ML-r2SCAN+rVV10 with HSE06 band edges predicts that cubic SrTiO3(100)/cubic BaSnO3(100) has a valence band offset ΔEv (positive if lower in BaSnO3) of 0.4 eV.
ML-r2SCAN+rVV10 with HSE06 band edges predicts that rhombohedral RbIO3(11-20)/cubic CuCl(110) has a valence band offset ΔEv (positive if lower in CuCl) of -1.9 eV.
ML-r2SCAN+rVV10 with HSE06 band edges predicts that tetragonal InGaAs2(100) [zincblende (110)]/orthorhombic Ge2ON2(010), fit 2 has a valence band offset ΔEv (positive if lower in Ge2ON2) of 2.0 eV.
ML-r2SCAN+rVV10 with HSE06 band edges predicts that rhombohedral AlF3(01-12)/rhombohedral Bi2Te2Se(0001) has a valence band offset ΔEv (positive if lower in Bi2Te2Se) of -7.2 eV.
ML-r2SCAN+rVV10 with HSE06 band edges predicts that orthorhombic KAs(001)/cubic SnF3(111) has a valence band offset ΔEv (positive if lower in SnF3) of 3.1 eV.
ML-r2SCAN+rVV10 with HSE06 band edges predicts that tetragonal SrMoO4(001)/rhombohedral Al2O3(11-23) has a valence band offset ΔEv (positive if lower in Al2O3) of -1.1 eV.
ML-r2SCAN+rVV10 with HSE06 band edges gives cubic KHgF3(110)/hexagonal WSe2(0001) a valence band offset ΔEv (positive if lower in WSe2) of -1.7 eV.
ML-r2SCAN+rVV10 with HSE06 band edges predicts that rhombohedral RbErS2(10-14)/tetragonal ZnP2(001) (remark: 4f levels left out) has a valence band offset ΔEv (positive if lower in ZnP2) of -0.9 eV.
ML-r2SCAN+rVV10 with HSE06 band edges gives cubic SrF2(111)/trigonal Se(10-10), fit 2 a valence band offset ΔEv (positive if lower in Se) of -4.0 eV.
ML-r2SCAN+rVV10 with HSE06 band edges gives palmierite-type Sr3V2O8(0001)/monoclinic ZrS3(001) a valence band offset ΔEv (positive if lower in ZrS3) of 0.8 eV.
ML-r2SCAN+rVV10 with HSE06 band edges gives hexagonal BeO(10-10)/trigonal GaPO4(0001) a valence band offset ΔEv (positive if lower in GaPO4) of 0.6 eV.
ML-r2SCAN+rVV10 with HSE06 band edges gives TiO2(110) [P42/mnm]/cubic La2Hf2O7(110) a valence band offset ΔEv (positive if lower in La2Hf2O7) of 0.0 eV.
ML-r2SCAN+rVV10 with HSE06 band edges predicts that hexagonal InGaO3(0001)/rhombohedral Bi2Se3(0001) has a valence band offset ΔEv (positive if lower in Bi2Se3) of -2.2 eV.
ML-r2SCAN+rVV10 with HSE06 band edges predicts that P-3m1 CaZn2As2(0001) on Fdd2 Ba3P4(010), fit 2 has a valence band offset ΔEv (positive if lower in Ba3P4) of 0.3 eV.
ML-r2SCAN+rVV10 with HSE06 band edges gives P63/mmc TlInS2(0001) on P21 Te2O5(001) a valence band offset ΔEv (positive if lower in Te2O5) of 3.1 eV.
ML-r2SCAN+rVV10 with HSE06 band edges predicts that cubic CdSe(111)A/hexagonal InN(0001)A has a valence band offset ΔEv (positive if lower in InN) of 0.1 eV.